Machine-learning estimates, not calculations

Within surrogate r2SCAN+rVV10, Nb2Se(001) on Sc2O3(110) (remark: this method failed a lab check: work of separation) is found to have a work of separation of 1.25 J/m2. Cr5B3(101) on Ir(110) was studied in surrogate r2SCAN+rVV10, where its work of separation equals 5.7 J/m2. Within surrogate r2SCAN+rVV10, LaMg3(111) on FePt(001) is found to have a work of separation of 3.06 J/m2. Cr2AlC(0001) on LaFeO3(110) was studied in surrogate r2SCAN+rVV10 (remark: this method failed a lab check: work of separation), where its work of separation equals 2.1 J/m2. Within surrogate r2SCAN+rVV10, Bi4Se3(0001) on K3OI(110) (remark: this method failed a lab check: work of separation) is found to have a work of separation of 0.3 J/m2. Sr(001) deposited on CaCO3(10−14) (calcite type) was studied in surrogate r2SCAN+rVV10 (remark: this method failed a lab check: a work of adhesion's change between two substrates), where its work of separation equals 0.54 J/m2. Within surrogate r2SCAN+rVV10, P63/mmc VP(10-10) on Pm-3m Ca3PN(110) (remark: this method failed a lab check: work of separation) is found to have a work of separation of 0.93 J/m2. NiSb2(101) on BeO(11-20) was studied in surrogate r2SCAN+rVV10 (remark: this method failed a lab check: work of separation), where its work of separation equals 0.36 J/m2. Ti6O(0001) on YZn(111) was studied in surrogate r2SCAN+rVV10, where its work of separation equals 3.16 J/m2. Ti3O(10-10) on RbAlF4(100) was studied in surrogate r2SCAN+rVV10 (remark: this method failed a lab check: work of separation), where its work of separation equals 0.93 J/m2. Sc2C(01-11) on TiSb2(101) was studied in surrogate r2SCAN+rVV10, where its work of separation equals 1.94 J/m2. Pm-3m CoAl(110) on P6/mmm TaB2(10-11) was studied in surrogate r2SCAN+rVV10, where its work of separation equals 3.33 J/m2. Nb3S4(10-10) on SrGa4O7(001) was studied in surrogate r2SCAN+rVV10 (remark: this method failed a lab check: work of separation), where its work of separation equals 1.53 J/m2. Within surrogate r2SCAN+rVV10, Fm-3m VN(100) on Fd-3m Ti2C(100) is found to have a work of separation of 2.27 J/m2. Within surrogate r2SCAN+rVV10, I4/mmm WSi2(101) on Pm-3m AuZn(110) is found to have a work of separation of 2.49 J/m2. hexagonal NbN(10-10) on Cu2GeTe3(121) was studied in surrogate r2SCAN+rVV10, where its work of separation equals 0.63 J/m2. Within surrogate r2SCAN+rVV10, ZrIr3(100) on ZnAl2O4(100) (remark: this method failed a lab check: work of separation) is found to have a work of separation of 3.14 J/m2. Within surrogate r2SCAN+rVV10, Ta2Se(001) on CuAu(110) is found to have a work of separation of 0.91 J/m2. Within surrogate r2SCAN+rVV10, Pd4Se(100) on ErMg(110) is found to have a work of separation of 4.18 J/m2. Within surrogate r2SCAN+rVV10, NdHg(111) on Pd2Si(11-21) is found to have a work of separation of 2.51 J/m2. CaF2(110) on CdP2(100) was studied in surrogate r2SCAN+rVV10, where its work of separation equals 0.5 J/m2. Within surrogate r2SCAN+rVV10, R-3c InBO3(10-14) on Imm2 SrSi6N8(010) is found to have a work of separation of 2.5 J/m2. Within surrogate r2SCAN+rVV10, PdCu3(110) on Hf3Si2(110) is found to have a work of separation of 4.42 J/m2. Fe(110) on B-ended W2B(001) (CuAl2 structure) was studied in surrogate r2SCAN+rVV10 (remark: this method has passed no lab check, and failed one on pairs that react), where its work of separation equals 4.73 J/m2. TiB2(0001) on tetragonal ZrO2(001) was studied in surrogate r2SCAN+rVV10 (remark: this method failed a lab check: work of separation), where its work of separation equals 3.5 J/m2. Within surrogate r2SCAN+rVV10, TiAl3(001) on ScF3(100) (remark: this method failed a lab check: work of separation) is found to have a work of separation of 0.71 J/m2. P4/nmm LaOF(100) on Pna21 ZnCl2(110) was studied in surrogate r2SCAN+rVV10, where its work of separation equals 0.38 J/m2. ErMg(110) on RbTbSe2(10-14) was studied in surrogate r2SCAN+rVV10 (remark: this method failed a lab check: work of separation), where its work of separation equals 1.11 J/m2. Within surrogate r2SCAN+rVV10, SrMg(100) on MoC(10-10) is found to have a work of separation of 2.67 J/m2. R-3c Ti2O3(11-20) on I41/amd HfSiO4(110) was studied in surrogate r2SCAN+rVV10 (remark: this method failed a lab check: work of separation), where its work of separation equals 1.78 J/m2. Ta(110) on TaS2(0001) was studied in surrogate r2SCAN+rVV10, where its work of separation equals 2.99 J/m2. Within surrogate r2SCAN+rVV10, CoPt(001) on SrPd2(110) is found to have a work of separation of 3.18 J/m2.